Estimated by a model fitted to DFT

According to ML-estimated r²SCAN+rVV10, a tetragonal GeO2(100)/ZrSiO4(100) junction has a work of separation of 0.6 J/m^2.
At the ML-estimated r²SCAN+rVV10 level, a VIr3(110)/SnWO4(010) junction (remark: this method failed a lab check: work of separation) shows a work of separation of 1.7 J/m^2.
According to ML-estimated r²SCAN+rVV10, a NdMg2(100)/Fe3O4(100) junction has a work of separation of 3.1 J/m^2.
At the ML-estimated r²SCAN+rVV10 level, a PtCoO2(0001)/Li2O(111) junction (remark: this method failed a lab check: work of separation) shows a work of separation of 1.4 J/m^2.
At the ML-estimated r²SCAN+rVV10 level, P-62m TaN(10-10) on Fm-3m AgCl(100) (remark: this method failed a lab check: work of separation) shows a work of separation of 2 J/m^2.
According to ML-estimated r²SCAN+rVV10, a PrScO3(001)/InGaP2(112) [zincblende (110)] junction has a work of separation of 1.4 J/m^2.
At the ML-estimated r²SCAN+rVV10 level, an IrSi(101)/ScNi2(111) junction shows a work of separation of 4 J/m^2.
At the ML-estimated r²SCAN+rVV10 level, P4/mmm MnPt(101) on Cmc21 Zn2PN3(100) (remark: this method failed a lab check: work of separation) shows a work of separation of 1.7 J/m^2.